Rough figures, taken from calculations and perturbed at random.

For the (F_{O}–V_{O}) defect complex in rhombohedral lanthanum aluminium oxide, we find the approximate r2SCAN meta-GGA relative energy of the most stable configuration found at 4.74 Å separation (q = +3, closest pair set to zero) to be -0.09 eV.
Next is the (F_{O}–F_{O}) defect complex in bromellite (beryllium monoxide), where approximate r2SCAN meta-GGA puts the relative energy of the most stable configuration found at 3.8 Å separation (q = +2, closest pair set to zero) at -0.34 eV.
The approximate r2SCAN meta-GGA result for the relative energy of the most stable configuration found at 4.71 Å separation (q = 0, closest pair set to zero) of the (B_{Ge}–Sb_{Ge}) defect complex in germanium is 0.3 eV.
For the (Sb_{Ge}–V_{O}) defect complex in rutile germanium(IV) oxide (P42/mnm), we find the approximate r2SCAN meta-GGA relative energy of the most stable configuration found at 3.35 Å separation (q = +3, closest pair set to zero) to be -0.87 eV.
Approximate r2SCAN meta-GGA | Al on Ga's site next to F on N's site in wurtzite GaN (P63mc) | relative energy of the most stable configuration found at 4.54 Å separation (q = +2, closest pair set to zero) | -0.01 eV
[approximate r2SCAN meta-GGA] The relative energy of the most stable configuration found at 3.23 Å separation (q = 0, closest pair set to zero) for the (As_{N}–Sc_{Ga}) defect complex in gallium mononitride is about -0.56 eV.
What does approximate r2SCAN meta-GGA give for the relative energy of the most stable configuration found at 4.7 Å separation (q = 0, closest pair set to zero) of the (B_{Ga}–N_{As}) defect complex in gallium monoarsenide? -0.61 eV.
For the (N_{O}–N_{O}) defect complex in magnesium monoxide, the approximate r2SCAN meta-GGA relative energy of the most stable configuration found at 4.21 Å separation (q = -2, closest pair set to zero) is about -0.31 eV.
System: the (Be_{Ga}–F_{N}) defect complex in gallium mononitride; functional: approximate r2SCAN meta-GGA; relative energy of the most stable configuration found at 3.74 Å separation (q = +1, closest pair set to zero): about 0.4 eV.
Note on the (F_{O}–Y_{Ge}) defect complex in quartz-type germanium(IV) oxide: relative energy of the most stable configuration found at 3.39 Å separation (q = 0, closest pair set to zero) with approximate r2SCAN meta-GGA is about 1.2 eV.
With the approximate r2SCAN meta-GGA functional, the relative energy of the most stable configuration found at 5.08 Å separation (q = +2, closest pair set to zero) for Cl on S's site next to Re on Mo's site in 2H-MoS2 (P63/mmc) works out to -0.4 eV.
Applied to the (Ca_{Hf}–N_{O}) defect complex in baddeleyite-type hafnium(IV) oxide, approximate r2SCAN meta-GGA gives the relative energy of the most stable configuration found at 3.84 Å separation (q = -3, closest pair set to zero) as about -0.27 eV.
